Machine-learning estimates, not calculations

ML-predicted r²SCAN+rVV10 run on Pnma CuSbS2(001) on Ibam SiSe2(110) finished: ideal work of separation (W_sep) = 0.22 J m⁻²
ML-predicted r²SCAN+rVV10 run on film of Cmcm CaAg(111) on Fm-3m VN(100) finished: ideal work of separation (W_sep) = 1.4 J m⁻²
ML-predicted r²SCAN+rVV10 run on film of Cmcm TiSi2(010) on Fm-3m RbI(100) (remark: this method failed a lab check: work of separation) finished: ideal work of separation (W_sep) = 0.53 J m⁻²
ML-predicted r²SCAN+rVV10 run on film of C2/m CuAl(10-1) on P63/mmc Re(0001) finished: ideal work of separation (W_sep) = 3.75 J m⁻²